- Ca4Bi18Sb10Ir21S23N3 in P-1: ML-r2SCAN+rVV10 shear elastic modulus 68 GPa
- Mn5CoGa2 in P-4m2: ML-DFT-r2SCAN shear elastic modulus 61 GPa
- ZnAl3 in Pm-3m: ML-DFT-r2SCAN shear elastic modulus 32.6 GPa
- FeNiAuGe2 in Pmma: ML-DFT-r2SCAN shear elastic modulus 54 GPa
- BiMnTeO6 in P2_1/c: ML-r2SCAN+U shear elastic modulus 57 GPa
- SrCoNiSe2 in Pm-3m: ML-DFT-r2SCAN shear elastic modulus 35.2 GPa
- Tb2RuAl4Si2 in I4/mmm: ML-DFT-r2SCAN shear elastic modulus 63 GPa
- La2Ir3AgAs4 in P-4m2: ML-DFT-r2SCAN shear elastic modulus 46.1 GPa
- Co12In17 in Cmmm: ML-DFT-r2SCAN shear elastic modulus 48.2 GPa
- CaZn3Se4 in P-43m: ML-r2SCAN+rVV10 shear elastic modulus 14.4 GPa
- K3SbO4 in Pnma: ML-r2SCAN+rVV10 shear elastic modulus 15.6 GPa
- SbTeBr in F-43m: ML-r2SCAN+rVV10 shear elastic modulus 9.2 GPa
- CaAc2La2H10 in R3m: ML-DFT-r2SCAN shear elastic modulus 33.4 GPa
- BaSr23Ni24O72 in Cm: ML-r2SCAN+U shear elastic modulus 43.9 GPa
- CdGa2HgTeI in I-4m2: ML-r2SCAN+rVV10 shear elastic modulus 9.1 GPa
- Sc4MgPd3 in P4/mmm: ML-DFT-r2SCAN shear elastic modulus 34.7 GPa